These calculated values have been blurred a little, so none is exact.

What does approximate dielectric-dependent hybrid with spin–orbit coupling give for the conduction band step from BaTiO3 to BaSn0.25Ti0.75O3 of the BaTiO3/BaSn0.25Ti0.75O3 heterojunction on BaTiO3(001) (remark: this method failed a lab check: barrier for electrons)? 0.04 eV.
The approximate HSE06 binding energy (energy cost of separating the pair) for Fermi energy at the conduction band edge for a hafnium–hafnium defect pair (Hf_Y–Hf_Y) in cubic Y2O3 (Ia-3) is 0.01 eV.
We consider a platinum–sulfur defect pair (Pt_Si–S_Si) in Si, for which the approximate r2SCAN binding energy (energy cost of separating the pair) for (Pt_Si-S_Si)^+ from Pt_Si^0 + S_Si^+ is about 1.48 eV.
For the rock salt-type ScN(001)/AgMg(110) interface (remark: this method failed its lab check), we find the approximate r2SCAN+rVV10 work of separation W_sep to be 0.89 J/m^2.
Property: energy change on moving the impurity from bulk silicon to the interface; system: interfacial O_i in Si0.75Ge0.25/Si(110) (areal density 1.19 × 10¹⁴ cm⁻²) (remark: the alloy is an ordered stand-in); approximate HSE06 value: -0.17 eV.
If approximate r2SCAN is used for a silicon–tin defect pair (Si_C–Sn_C) in C (Fd-3m), the resulting metastable charge-state transition level (-/0) referenced to the VBM is 3.84 eV.
According to approximate r2SCAN+rVV10 with HSE06 band edges, the conduction band step from InSe to LaOBr for LaOBr on InSe equals 1.94 eV.
For substitutional S on the As or P site at the In0.5Al0.5As/InP(001) heterointerface (areal density 1.43 × 10¹⁴ cm⁻²), the interfacial segregation energy relative to bulk InP at the approximate r2SCAN level of theory is 0.07 eV.
At the approximate HSE06 level, the binding energy (energy cost of separating the pair) for neutral pair from neutral constituents for a germanium–hafnium defect pair (Ge_Ga–Hf_Ga) in β-Ga2O3 (C2/m) is -0.42 eV.
Going by approximate PBE0, the charge-state transition level (2-/0) referenced to the VBM for a hafnium–vacancy defect pair (Hf_La–V_La) in A-type La2O3 should be about 1.6 eV.
The value we adopt for the approximate r2SCAN metastable charge-state transition level (4+/5+) referenced to the VBM of a sulfur–vacancy defect pair (S_O–V_Ga) in monoclinic Ga2O3 (remark: S_O–v_Ga(+5) may not be converged; S_O–v_Ga can rearrange into a lower defect) is 1.55 eV.
Approximate r2SCAN predicts the vacancy formation energy (Evf) for Mg migration by the vacancy mechanism in Pt (Fm-3m, fcc, on Pt's site, paired with a vacancy of Pt) to be about 0.65 eV.
Going by approximate HSE06, the maximum E_saddle among steps that move the dopant for migration of the S_Se–V_Se pair in ZnSe (charge state +2) should be about 1.86 eV.
The approximate HSE06 result for the migration barrier in the (0 0 1) plane of interstitial potassium diffusion in ZnO (charge state +1) is 0.51 eV.
Note that the approximate r2SCAN E_rel (lowest found at r = 4.34 Å, q = -1, zero at the nearest pair) for a fluorine–strontium defect pair (F_O–Sr_Hf) in HfO2 (Pca2_1) is about 0.38 eV.
The approximate r2SCAN number for the vacancy formation energy (Evf) of migration of the Ta_Ag–V_Ag pair in Ag (remark: The lowest form has the vacancy as far from the guest as the definition allows, so they may repel, and be kept together only by the definition) is about 0.74 eV.
Evaluating the migration barrier for 3D diffusion for migration of the Sn_Si–V_Si pair in Si (charge state -1, unpaired electrons: 1) with approximate HSE06 gives 1.6 eV.
As for crystalline RhW/a-Al2O3, with 2 interfacial O atoms per nm² (remark: a learned potential made the glass), the work of adhesion Wad for rigid separation with approximate r2SCAN comes out at 2.6 J/m^2.
